Task: estimate the ML-r2SCAN+rVV10 result for monolayer MoS2 on Ru(11-20).
Answer: energy per unit area to separate the interface into unrelaxed slabs 2.33 J/m²

Task: estimate the ML-r2SCAN+rVV10 result for 1L PbI2 on a Pb(111) electrode.
Answer: energy per unit area to separate the interface into unrelaxed slabs 0.25 J/m²

Task: estimate the ML-r2SCAN+rVV10 result for monolayer HfS2 on As(01-12).
Answer: energy per unit area to separate the interface into unrelaxed slabs 0.34 J/m²

Q: What does ML-r2SCAN+rVV10 give for 1L α-In2Se3 (octahedral In down) on an Os(0001) electrode?
A: The energy per unit area to separate the interface into unrelaxed slabs is 2.54 J/m².